ML estimates.

Q: What does ML-r2SCAN+rVV10 with HSE06 band edges give for cuprite cuprous oxide (110) grown on tetragonal bismuth oxytelluride (101)?
A: The valence band lineup (Cu2O measured from Bi2O2Te) is -0.14 eV.

Q: What does ML-r2SCAN+rVV10 with HSE06 band edges give for orthorhombic phosphorus(010) grown on rock-salt thulium nitride (100) (remark: 4f levels left out)?
A: The valence band lineup (P measured from TmN) is 0.15 eV.

Task: estimate the ML-r2SCAN+rVV10 with HSE06 band edges result for Pm-3m KMgF3(100) on Pm-3m RbAu(110).
Answer: valence band lineup (KMgF3 measured from RbAu) -6.18 eV

Q: What does ML-r2SCAN+rVV10 with HSE06 band edges give for chalcopyrite magnesium germanium phosphide (110) grown on cubic gallium antimonide (110)?
A: The valence band lineup (MgGeP2 measured from GaSb) is -1.04 eV.

Q: What does ML-r2SCAN+rVV10 with HSE06 band edges give for trigonal lanthanum oxyselenide (01-11) grown on rhombohedral RbLaSe2(0001), fit 2?
A: The valence band lineup (La2O2Se measured from RbLaSe2) is -2.23 eV.

Q: What does ML-r2SCAN+rVV10 with HSE06 band edges give for rock-salt lithium hydride (100) grown on tetragonal NaMgAs(001)?
A: The valence band lineup (LiH measured from NaMgAs) is -1.28 eV.

Task: estimate the ML-r2SCAN+rVV10 with HSE06 band edges result for orthorhombic Sr2Sn(001) grown on cubic ScNiBi(110).
Answer: valence band lineup (Sr2Sn measured from ScNiBi) -0.34 eV

Q: What does ML-r2SCAN+rVV10 with HSE06 band edges give for cubic gallium arsenide (100) grown on rhombohedral KDyS2(10-14) (remark: 4f levels left out)?
A: The valence band lineup (GaAs measured from KDyS2) is 1.92 eV.

Q: What does ML-r2SCAN+rVV10 with HSE06 band edges give for tetragonal La2Pd2O5(100) grown on hexagonal Ba4Ta2O9(10-10)?
A: The valence band lineup (La2Pd2O5 measured from Ba4Ta2O9) is 0.56 eV.

Task: estimate the ML-r2SCAN+rVV10 with HSE06 band edges result for rhombohedral MgAl2Se4(0001) grown on cubic magnesium selenide (100).
Answer: valence band lineup (MgAl2Se4 measured from MgSe) 0.00 eV

Q: What does ML-r2SCAN+rVV10 with HSE06 band edges give for cubic cadmium telluride (110) grown on monoclinic titanium trisulfide (001)?
A: The valence band lineup (CdTe measured from TiS3) is 0.32 eV.

Q: What does ML-r2SCAN+rVV10 with HSE06 band edges give for Fm-3m Rb2Se(111) on P-4m2 YGaAs2(001) [zincblende (100)]?
A: The valence band lineup (Rb2Se measured from YGaAs2) is -1.08 eV.